Calculated results with some random noise added

approximate HSE06 hybrid DFT gives vacancy-assisted diffusion of substitutional S on O sites in θ-Al2O3 (doubly positive) a migration barrier (along [0 1 0]) of 2.39 eV.
approximate r2SCAN meta-GGA gives vacancy-assisted diffusion of substitutional Ru on Ti sites in hcp Ti a migration barrier (in all three dimensions) of 0.6 eV.